# Properties predicted by machine learning for known or invented materials

ML-r2SCAN+rVV10 gives Fm-3m HfN(100) on Pm-3m SrZrO3(100) (remark: this method failed a lab check) a work of separation of 2.1 J/m². ML-r2SCAN+rVV10 gives monoclinic YCF7 (P2_1) (at 300 K) an isotopically pure lattice thermal conductivity of 1.1 W/(m K).